Estimates from a network trained on simulations for known or invented materials

ML-r2SCAN shifted to the HSE06 gap run on Fr₃La(PO₄)₂ in P3̄m1 finished: n(589 nm) = 1.72
ML-r2SCAN+U run on Nb₂V₄O₉ (niobium vanadium oxide) in Pbcn finished: n(589 nm) = 2.86
ML-r2SCAN shifted to the HSE06 gap run on Zr3GeO8 in P-43m finished: n(589 nm) = 2.14
ML-r2SCAN+rVV10 shifted to the HSE06 gap run on KCaMnBr₅ (potassium calcium manganese bromide) in C2/c finished: n(589 nm) = 1.75
ML-r2SCAN+rVV10 shifted to the HSE06 gap run on HfP2Se6 in P42/m finished: n(589 nm) = 3.12
ML-r2SCAN+rVV10 shifted to the HSE06 gap run on H₂₆C₂₉Br₄N₄O₄ in P1̄ finished: n(589 nm) = 1.88
ML-r2SCAN+U+rVV10 shifted to the HSE06 gap run on Fr6Ti2Tl3VBr18 in C2/c finished: n(589 nm) = 2.02
ML-r2SCAN+rVV10 shifted to the HSE06 gap run on Na₂ThSnO₄ (sodium thorium tin oxide) in P6̄ finished: n(589 nm) = 2.16
ML-r2SCAN+rVV10 shifted to the HSE06 gap run on Sr₄O₂SCl₂ in C2/m finished: n(589 nm) = 1.85
ML-r2SCAN+rVV10 shifted to the HSE06 gap run on C₇H₃Cl₂PO in P1̄ finished: n(589 nm) = 1.91
ML-r2SCAN+U shifted to the HSE06 gap run on La₂V₂Bi₂O₉ (lanthanum vanadium bismuth oxide) in I4₁md finished: n(589 nm) = 2.49
ML-r2SCAN shifted to the HSE06 gap run on LiRhS2 in Fd-3m finished: n(589 nm) = 3.64
ML-r2SCAN+rVV10 shifted to the HSE06 gap run on Ca₃TaAs₃O in Pnma finished: n(589 nm) = 3.52
ML-r2SCAN+U shifted to the HSE06 gap run on In₂UO₆ (indium uranium oxide) in C2/m finished: n(589 nm) = 2.19
ML-r2SCAN+rVV10 shifted to the HSE06 gap run on ErBiS₃ (erbium bismuth sulfide) in Pnma finished: n(589 nm) = 3.19
ML-r2SCAN+U shifted to the HSE06 gap run on Sr2MoO4 in Pbca finished: n(589 nm) = 2.31